# Neural-network predictions for known or invented materials

ML-r2SCAN+rVV10 with HSE06 band edges run on MgTiO3(10−14) covered by K(110) finished: electron barrier = 0.47 eV
ML-r2SCAN+rVV10 with HSE06 band edges run on BP(110) covered by TiN(001) finished: electron barrier = 1.16 eV
ML-r2SCAN+rVV10 with HSE06 band edges run on Sc(0001) on ZnO(10−10) (wurtzite structure) finished: electron barrier = -0.31 eV
ML-r2SCAN+rVV10 with HSE06 band edges run on Nb(110) on Ti-ended CaTiO3(010) (orthorhombic perovskite structure) finished: electron barrier = 0.25 eV
ML-r2SCAN+rVV10 with HSE06 band edges run on diamond-type C(110) covered by V(110) finished: electron barrier = 4.02 eV
ML-r2SCAN+rVV10 with HSE06 band edges run on Sc2O3(110) covered by Be(0001) finished: electron barrier = 2.02 eV
ML-r2SCAN+rVV10 with HSE06 band edges run on TiO2-terminated BaTiO3(001) covered by Pb(001) finished: electron barrier = 0.03 eV
ML-r2SCAN+rVV10 with HSE06 band edges run on Nb(110) on SnO2-ended BaSnO3(001) (cubic perovskite structure) finished: electron barrier = -0.67 eV